# Estimates from a network trained on simulations for known or invented materials

Formula & Symmetry & Case & Functional & 4ph percentage of the scattering rate of heat-carrying modes \\
\hline
rhombohedral K$_{2}$Pb(IO$_{3}$)$_{6}$ & #148 & at 300 K & ML-DFT (r2SCAN) & 11.1 \\
BaScAgTe3 & Cmcm & at 300 K & ML-r2SCAN+rVV10 & 10.8 \\
monoclinic NaNdTiO$_{4}$ & #14 & at 300 K & ML-DFT (r2SCAN) & 11.3 \\
tetragonal BaPt$_{2}$S$_{3}$ & #92 & at 300 K & ML-DFT (r2SCAN) & 14.2 \\
orthorhombic Na$_{2}$MgS$_{2}$ & #72 & at 300 K & ML-DFT (r2SCAN) & 20.5 \\
CdInSbS & R3m & at 300 K & ML-r2SCAN+rVV10 & 27.2 \\
monoclinic TaOBr$_{3}$ (tantalum oxytribromide) & #12 & at 300 K & ML-r2SCAN+rVV10 & 19.8 \\
monoclinic Sr$_{2}$Cu$_{2}$HfSe$_{5}$ & #12 & at 300 K & ML-DFT (r2SCAN) & 14.3 \\
monoclinic Cd$_{2}$Sn$_{2}$SbAs$_{3}$ & #5 & at 300 K & ML-r2SCAN+rVV10 & 17.8 \\
monoclinic (NH$_{4}$)$_{2}$SO$_{3}$·H$_{2}$O & #14 & at 300 K & ML-r2SCAN+rVV10 & 24.4 \\
monoclinic CrS$_{4}$ & #14 & at 300 K & ML-r2SCAN+rVV10 & 9.4 \\
monoclinic Ra$_{2}$NdSbO$_{6}$ & #14 & at 300 K & ML-DFT (r2SCAN) & 18.0 \\
orthorhombic RaCdSiS$_{4}$ & #40 & at 300 K & ML-DFT (r2SCAN) & 11.4 \\
trigonal La$_{3}$RhCrS$_{7}$ & #159 & at 300 K & ML-DFT (r2SCAN) & 7.0 \\
monoclinic Hg$_{2}$HfSe$_{3}$ & #9 & at 300 K & ML-DFT (r2SCAN) & 24.5 \\
tetragonal SrMnSn & #129 & at 300 K & ML-DFT (r2SCAN) & 8.1 \\
triclinic La$_{2}$FeVO$_{6}$ & #1 & at 300 K & ML-r2SCAN+U & 7.1 \\
orthorhombic Be$_{5}$ZnN$_{4}$ & #59 & at 300 K & ML-DFT (r2SCAN) & 7.0 \\
tetragonal CdAs$_{2}$ (cadmium diarsenide) & #98 & at 300 K & ML-r2SCAN+rVV10 & 11.5 \\
monoclinic CaF$_{2}$ (calcium fluoride) & #5 & at 300 K & ML-r2SCAN+rVV10 & 12.7 \\
trigonal Ca$_{3}$Mg$_{2}$Zn$_{6}$Ni$_{4}$F$_{30}$ & #162 & at 300 K & ML-DFT (r2SCAN) & 9.0 \\
orthorhombic Mg$_{3}$MnN$_{3}$ & #63 & at 300 K & ML-DFT (r2SCAN) & 6.9 \\
Ag2CdSnS4 & I-42m & at 300 K & ML-r2SCAN+rVV10 & 38.8 \\
monoclinic SrMgV$_{2}$O$_{7}$ & #14 & at 300 K & ML-DFT (r2SCAN) & 11.4 \\
tetragonal Ba$_{3}$Al$_{2}$O$_{6}$ & #139 & at 300 K & ML-DFT (r2SCAN) & 5.19 \\
orthorhombic Sr$_{5}$LaTiH$_{17}$ & #57 & at 300 K & ML-DFT (r2SCAN) & 5.64 \\
monoclinic PrHo$_{3}$S$_{6}$ & #11 & at 300 K & ML-DFT (r2SCAN) & 4.10 \\
tetragonal DyBi$_{2}$O$_{4}$I & #123 & at 300 K & ML-DFT (r2SCAN) & 11.9 \\
NiGa2WO6 & C2/c & at 300 K & ML-r2SCAN+U & 4.04 \\
monoclinic Pr(SO$_{4}$)F & #14 & at 300 K & ML-DFT (r2SCAN) & 24.3 \\
cubic O (oxygen) & #223 & at 300 K & ML-DFT (r2SCAN) & 36.7 \\
HfAl7Fe3Si7 & P-3m1 & at 300 K & ML-DFT (r2SCAN) & 5.18 \\